Ni4Mg6Sr15O25 (P4/nmm, No. 129) by ML-DFT-r2SCAN => estimated bandgap 0.85 eV
SnRuLa2 (Fm-3m, No. 225), (110)-oriented surface by ML-RPBE => ΔE_N (RPBE) -1.19 eV
CrTiGd2O8 (C2/m, No. 12) by ML-DFT-r2SCAN => estimated bandgap 0.88 eV
glassy Si0.67Y0.33O1.335N0.334 by an ML model of a learned potential => density 3.46 g/cm^3
glassy La0.55Hf0.45O1.526N0.133 by ML-r2SCAN+rVV10 (remark: a learned potential made the glass) => elastic modulus 100 GPa
AlSc2 (Pnma, No. 62), (101)-oriented surface by ML-RPBE => ΔE_H (RPBE) -1.03 eV
GaN(0001) contacted by Ni3Sb by ML-DFT-r2SCAN => interfacial energy σ 1.46 J/m^2
Ni2La (Fd-3m, No. 227), (311)-oriented surface by ML-DFT-r2SCAN => Ead of H using r²SCAN -0.94 eV
glassy Si0.76Al0.16Ca0.08O0.379N0.974 by ML-r2SCAN+rVV10 (remark: a learned potential made the glass) => elastic modulus 191 GPa
CdAl2S4 (Pc), temperature: 300 by ML-r2SCAN+rVV10 => average lattice thermal conductivity κL at 300 K without isotope scattering (Boltzmann transport equation, r2SCAN) 4.6 W/mK
Tl6BaRbI3Cl8 (Fm-3m, No. 225) by ML-r2SCAN+rVV10 => mh 1.16 m_0
W12Te2Se11S11 (P21, No. 4) by ML-r2SCAN+D4 => modulus of elasticity in shear 30.5 GPa
Ta4Ca5O15 (P-3c1, No. 165), (10-10)-oriented surface by ML-DFT-r2SCAN => surface formation energy 1.21 J/m^2
Al5Ni4Ti (P4/mmm, No. 123), (Ti_Ni + Ni_Ti) defect complex, charge: 0 by ML-DFT-r2SCAN => ΔE for site exchange of a nearby atom pair 1.30 eV
Cu2CdGeTe4 (Pca21), temperature: 300 by ML-r2SCAN+rVV10 => average lattice thermal conductivity κL at 300 K without isotope scattering (Boltzmann transport equation, r2SCAN) 4.0 W/mK
ordered MgTe0.5S0.5 (R3m, No. 160) by ML-r2SCAN and r2SCAN+rVV10 => ε(0) 7.0